Machine-learning estimates, not calculations

crystal	system	theory	remark	(-3/-1) CTL above the VBM [eV]
m-hafnium oxide	N–Be defect pair (Nᵢ–Beᵢ)	ML-HSE	shallow levels aren't counted	5.39